A fitted model's guesses for real and hypothetical materials:

With ML-r2SCAN+rVV10 with HSE06 band edges, we obtain for a film of LaOF(100) on cubic CdSe(110) a band offset VBM(LaOF) − VBM(CdSe) of -1.85 eV.

With ML-r2SCAN+rVV10, we obtain for MnZn$_{10}$Sn$_3$Bi$_2$S$_{18}$ in C2, #5 (remark: without LO-TO splitting) a top zone-centre optical mode of 346 cm^-1.